ML estimates for possibly hypothetical materials (not calculations):

Compound & Space group & Theory & Remark & Predicted E$_{gap}$ [eV] \\
\hline
TiBr$_4$F$_6$ & Pmmm & ML-DFT-HSE06 & - & 1.9 \\
Sr$_2$AlSiSbTe$_7$ & P2/m & ML-DFT-HSE06 & - & 1.4 \\
Li$_2$Zn$_9$Ga$_{14}$P$_{12}$S$_{13}$ & P4/n & ML-HSE06+D3 & - & 2.2 \\
Sr$_2$CrNbO$_6$ & I4/m & ML-DFT-HSE06 & - & 3.5 \\
C$_4$H$_{14}$Br$_2$N$_2$O & C2/c & ML-DFT-HSE06 & - & 5.9 \\
ordered CaHf$_{0.25}$Ti$_{0.75}$O$_3$ & I4mm & ML-GW (G0W0@r²SCAN) & - & 4.3 \\
ordered K$_{0.5}$Na$_{1.5}$Ga$_2$Te$_3$ & C2/m & ML-DFT-HSE06 & - & 1.7 \\
Cs3CeY3Se8 & R-3m & ML-HSE06+D3 & - & 2.0 \\
Ba$_6$Bi$_3$As & R-3 & ML-DFT-HSE06 & - & 1.0 \\
Mg3Ge2MoP2O15 & Fdd2 & ML-DFT-HSE06 & - & 4.3 \\
Pd$_3$CoIrCuInSb$_2$ & Pm & ML-DFT-HSE06 & - & 0.0 \\
SrLa$_2$ZrAg$_4$ & Cmcm & ML-DFT-HSE06 & - & 0.0 \\
BaTiIn$_2$SiSe$_7$ & P3 & an ML model of an optimally tuned hybrid with spin-orbit coupling & - & 1.6 \\
La6Nd2Zr4Ge3PtO24 & P1 & ML-DFT-HSE06 & 4f levels left out & 2.8 \\
ZrTiVF$_8$ & P1 & ML-DFT-HSE06 & - & 2.5 \\
Rb$_2$LiGa$_2$(PO$_4$)$_3$ & P2$_1$/c & ML-DFT-HSE06 & - & 6.4 \\